Surrogate-model predictions

Pm-3m SrTl(110) on I-42d AgGaSe2(110) / ML-estimated r²SCAN+rVV10 (remark: this method failed a lab check: work of separation) / separation work 1.25 J/m2
F-43m GaN(100) on P212121 BeO2H2(001) / ML-estimated r²SCAN+rVV10 / separation work 4.2 J/m2
cubic KZnF3 (110)/cubic K2SnCl6 (110) junction / ML-estimated r²SCAN+rVV10 / separation work 0.28 J/m2
tetragonal Ir3Si (001)/hexagonal Re (0001) junction / ML-estimated r²SCAN+rVV10 / separation work 5.81 J/m2